| Formula | Symmetry | Case | Theory | Remark | Result |
|---|---|---|---|---|---|
| Au2La5 | No. 15 | (11-1) surface plane | ML-DFT (r2SCAN) | - | work function 2.82 eV |
| Bi4GaIn3O12 | No. 12 | (20-1) surface plane | ML-DFT (r2SCAN) | - | surface energy 0.73 J/m2 |
| lanthanum silicon oxide glass (Si/(La+Si) = 0.28) | - | - | ML-r²SCAN+rVV10 | a learned potential made the glass | density 5.49 g/cm³ |
| amorphous In83Y17 oxide | - | - | ML-r²SCAN+rVV10 | a learned potential made the glass | formation energy -2.12 eV/atom |
| PbCH5SI3 | Pm | - | ML-DFT (r2SCAN) | - | mean electron effective mass 0.33 m_e |
| F2O8Sc3Sm3 | No. 71 | - | ML-DFT (r2SCAN) | - | hole mass 1.81 m_e |
| GeO6Sc2Sr | No. 19 | - | ML-DFT (r2SCAN) | - | formation energy -3.17 eV/atom |
| Cu3Sc on amorphous HfSiO4 | - | - | ML-DFT (r2SCAN) | a learned potential made the glass; this method failed a lab check | effective work function 3.86 eV |